Rough figures, taken from calculations and perturbed at random.

Checked the approximate HSE06 + spin-orbit coupling valence band offset ΔEv (positive if lower in Hg0.4375Cd0.5625S0.375Se0.625) for Hg0.5625Mg0.4375S0.5Te0.5/Hg0.4375Cd0.5625S0.375Se0.625, coherently strained to (001)-oriented CdSe and got 0.17 eV.
Our approximate r²SCAN estimate of the change in band lineup (In0.25Ga0.75As minus GaAs) for Sb in place of As at the interface of In0.25Ga0.75As on GaAs(001) (1.56×10¹⁴ per cm²) is about 0.00 eV.
System: Fd-3m ZrMo2(100) on Amm2 BaTiO3(010) (remark: this method failed a lab check: work of separation); functional: approximate r²SCAN+rVV10; work of separation per unit area: 2.0 J/m^2.
For the Li interstitial at the interface between Si0.5Ge0.5 and the Si(111) substrate (sheet concentration of 1.95×10¹⁴ atoms/cm²) (remark: the alloy is an ordered stand-in), the energy of the interstitial configuration in the interior of the Si0.5Ge0.5 layer, measured from the primary interface site expected from approximate r²SCAN is 0.0 eV.
Note that the approximate r²SCAN migration barrier for 3D percolation for diffusion of Y-site Fe via Y vacancies in bixbyite yttrium oxide (q=-3, unpaired electrons: 5) is about 2.44 eV.
For Cm ScAl3N4(010) [wurtzite (11-20)] on Pca21 HfO2(210), the conduction band offset ΔEc (positive if lower in HfO2) at the approximate r²SCAN+rVV10 with HSE06 band edges level of theory is 0.8 eV.
